Neural-network predictions for materials that may not exist:

[ML-r2SCAN+U and HSE06] VTa₃Mg₃O₁₀ (space group P6̄): high-frequency dielectric constant = 5.27
[ML-B3LYP] ordered Hf₀.₅Zr₁.₅PbO₆ (space group P3̄1m): high-frequency dielectric constant = 4.92
[ML-r2SCAN] Tl₆Se₂S (space group R3̄m): high-frequency dielectric constant ε∞ (r2SCAN) = 13.8
[ML-r2SCAN] EuNaP₄O₁₂ (space group P2₁/c): high-frequency dielectric constant ε∞ (r2SCAN) = 2.74